| Compound | Functional | Remark | Formation energy [eV/atom] |
|---|---|---|---|
| a-Ti₁₄Se₈₆ | ML-r²SCAN+rVV10 | a learned potential made the glass | -0.25 |
| amorphous Al50Si30Ti12Ba8 oxide | ML-r²SCAN+rVV10 | a learned potential made the glass | -3.16 |
| a-(GeO₂)₀.₅₉(TiO₂)₀.₃₂(HfO₂)₀.₀₉ | ML-r²SCAN+rVV10 | a learned potential made the glass | -2.39 |
| amorphous Ge28Se61Te11 | ML-r²SCAN+rVV10 | a learned potential made the glass | -0.15 |
| a-(Ta₂O₅)₀.₆₂₆(SiO₂)₀.₁₄₆(TiO₂)₀.₁₄₆(SnO₂)₀.₀₈₁ | ML-r²SCAN+rVV10 | a learned potential made the glass | -2.98 |
| a-(Al₂O₃)₀.₃₀₇(TiO₂)₀.₄₉₇(GeO₂)₀.₁₉₆ | ML-r²SCAN+rVV10 | a learned potential made the glass | -3.00 |
| a-(HfO₂)₀.₇₃(WO₃)₀.₂₇ | ML-r²SCAN+rVV10 | a learned potential made the glass | -3.21 |
| a-Ge₂₁P₁₁Te₁₂Se₅₆ | ML-r²SCAN+rVV10 | a learned potential made the glass | -0.10 |
| a-(HfO₂)₀.₆₄(GeO₂)₀.₃(WO₃)₀.₀₆ | ML-r²SCAN+rVV10 | a learned potential made the glass | -2.99 |
| a-Si₁₂C₆₄N₆H₁₈ (at.%, mass density 2.224 g cm⁻³) | ML-r²SCAN+rVV10 | a learned potential made the glass | 0.23 |
| a-Si₀.₇₅Al₀.₁₉B₀.₀₆O₀.₆₄₅N₀.₈₂ | ML-r²SCAN+rVV10 | a learned potential made the glass | -1.84 |
| a-(BaO)₀.₇₉(ZrO₂)₀.₁₅(SiO₂)₀.₀₆ | ML-r²SCAN+rVV10 | a learned potential made the glass | -3.11 |
| a-(SiO₂)₀.₇₀₅(BaO)₀.₂₅₉(La₂O₃)₀.₀₃₆ | ML-r²SCAN+rVV10 | a learned potential made the glass | -3.16 |
| Fe₅₁Al₃₂B₁₇ metallic glass | ML-DFT-r2SCAN | a learned potential made the glass | -0.06 |
| a-In₁₅Te₅₆Se₂₉ | ML-r²SCAN+rVV10 | a learned potential made the glass | -0.12 |
| a-(ZnO)₀.₄₈₆(SnO₂)₀.₂₆₅(In₂O₃)₀.₁₀₅(WO₃)₀.₁₄₄ | ML-r²SCAN+rVV10 | a learned potential made the glass | -1.79 |